# Learned estimates of DFT results for materials that may not exist

Rb2Sn2Te3 (P21/c), neutral Te vacancy, Te-rich / ML-r2SCAN+rVV10 / defect formation energy: 1.87 eV
Lu₁₀GeCN₈ (P4/nmm), neutral N vacancy, at the N-rich extreme / ML-r²SCAN / defect formation energy: 3.77 eV
Zr₂O(VO₄)₂ (C2/m), neutral O vacancy, at the O-rich extreme / ML-r²SCAN / defect formation energy: 4.01 eV
LiGa₂PN₄ (I4̄), neutral P vacancy, at the P-rich extreme / ML-r²SCAN / defect formation energy: 9.46 eV
Sc₃CNS (P3̄m1), neutral N vacancy, at the N-rich extreme / ML-r²SCAN / defect formation energy: 3.57 eV
LiNi2Al (I4/mmm), neutral Ni vacancy, Ni-rich / ML-r²SCAN / defect formation energy: 1.11 eV
ZnMnS₂ (P4̄m2), neutral S vacancy, at the S-rich extreme / ML-r2SCAN+rVV10 / defect formation energy: 4.17 eV
CaPt2Si (P63/mmc), neutral Si vacancy, Si-rich / ML-r²SCAN / defect formation energy: 2.66 eV
NaNp₅S₈ (I4̄), neutral Np vacancy, at the Np-rich extreme / ML-r2SCAN+rVV10 / defect formation energy: 3.57 eV
RbAg2VSe3S (C2), neutral S vacancy, S-rich / ML-r2SCAN+rVV10 / defect formation energy: 2.39 eV
Si7Tc2Ru (P-6), neutral Si vacancy, Si-rich / ML-r²SCAN / defect formation energy: 1.46 eV
LiZr₂SnIr₂Rh (Amm2), neutral Sn vacancy, at the Sn-rich extreme / ML-r²SCAN / defect formation energy: 3.15 eV
Pt₅ZnSe (P4/mmm), neutral Pt vacancy, at the Pt-rich extreme / ML-r²SCAN / defect formation energy: 0.52 eV
BaNi2Ge (P63/mmc), neutral Ni vacancy, Ni-rich / ML-r²SCAN / defect formation energy: 0.52 eV
Cs2Nb3V3Ge10 (I41md), neutral Ge vacancy, Ge-rich / ML-r²SCAN / defect formation energy: 1.22 eV
CdZnSe2 (P3m1), neutral Se vacancy, Se-rich / ML-r²SCAN / defect formation energy: 2.62 eV
MgCrO(PO₄) (I4₁/acd), neutral P vacancy, at the P-rich extreme / ML-r2SCAN+U / defect formation energy: 11.34 eV
RbHg₂O₂ (P1̄), neutral Rb vacancy, at the Rb-rich extreme / ML-r2SCAN+U / defect formation energy: 4.07 eV
SrFe₂P₄ (Fddd), neutral Fe vacancy, at the Fe-rich extreme / ML-r²SCAN / defect formation energy: 1.69 eV
SrPdAuGa₂ (P4/nmm), neutral Au vacancy, at the Au-rich extreme / ML-r²SCAN / defect formation energy: 1.32 eV
TaFeSi (Pnma), neutral Si vacancy, Si-rich / ML-r²SCAN / defect formation energy: 3.44 eV
C₁₃H₉N₅O₅Zn (C2/c), neutral Zn vacancy, at the Zn-rich extreme / ML-r²SCAN / defect formation energy: 5.79 eV
Mg₁₁LaCd₁₀As₉Se₉ (Cm), neutral Se vacancy, at the Se-rich extreme / ML-r2SCAN+rVV10 / defect formation energy: 4.22 eV
CrNiAs₂ (Pnnm), neutral As vacancy, at the As-rich extreme / ML-r²SCAN / defect formation energy: 2.14 eV
RuNbO₅ (P1̄), neutral O vacancy, at the O-rich extreme / ML-HSE06 / defect formation energy: 2.05 eV
PdNiO₃ (P2₁/m), neutral Ni vacancy, at the Ni-rich extreme / ML-r2SCAN+U / defect formation energy: 4.00 eV
Pr₃YO₆ (Ia3̄), neutral Y vacancy, at the Y-rich extreme / ML-r²SCAN / defect formation energy: 13.81 eV
Ca₃Cu₃Te₂O₁₂ (Ia3̄d), neutral Te vacancy, at the Te-rich extreme / ML-r²SCAN / defect formation energy: 9.72 eV
Rh₄ZnGe₂ (P4/mmm), neutral Rh vacancy, at the Rh-rich extreme / ML-r²SCAN / defect formation energy: 1.04 eV
Mn₃TeO₈ (Cmc2₁), neutral Te vacancy, at the Te-rich extreme / ML-r²SCAN / defect formation energy: 6.58 eV
LuMn₄Ag₈ (I4/mmm), neutral Lu vacancy, at the Lu-rich extreme / ML-r²SCAN / defect formation energy: 2.79 eV
Ba3Lu2O8 (R-3m), neutral Ba vacancy, Ba-rich / ML-r2SCAN+U / defect formation energy: 7.53 eV